# room-temperature ML-estimated elastic constant C11 for Ga₂Ni
value = '169 GPa'
# room-temperature ML-estimated lattice constant c for Ge₆SO₆ (R3̄c, rhombohedral)
value = '1.828 nm'
# room-temperature ML-estimated static dielectric constant for SnCl₄
value = '5.3'
# room-temperature ML-estimated formation enthalpy for V₃F₈
value = '-3.17 eV/atom'
# room-temperature ML-estimated lattice constant a for Rb₁.₆Li₀.₄NiO₂ (space group I4/mmm, tetragonal)
value = '4.728 Å'
# room-temperature ML-estimated transverse velocity for Rb₃ScPtI₄Cl₆
value = '1.42 km/s'
# room-temperature ML-estimated lattice constant a for Yb5Rh3 (space group P63/mcm)
value = '8.78 Å'
# room-temperature ML-estimated thermal conductivity κ for IrBrO
value = '7.1 W/m·K'
# room-temperature ML-estimated highest phonon frequency for CdS0.6Te0.4
value = '280 cm⁻¹'
# room-temperature ML-estimated compression modulus for Ti1.37Fe0.63H1.7
value = '124 GPa'
# room-temperature ML-estimated band gap for NaGd₂OsO₆
value = '1.72 electronvolts'
# room-temperature ML-estimated electronic dielectric constant for RbBeF3
value = '1.68'
# room-temperature ML-estimated lattice constant c for Gd₅Rh₁₉B₆ (P6/mmm, hexagonal)
value = '0.709 nm'
# room-temperature ML-estimated mean atomic volume for MgH₇C₃NO₆
value = '10.19 Å³'
# room-temperature ML-estimated melting temperature T_m for MgGeP2
value = '1200 K'
# room-temperature ML-estimated mean atomic volume for Yb₅Cu₂Te₂
value = '27.2 Å³'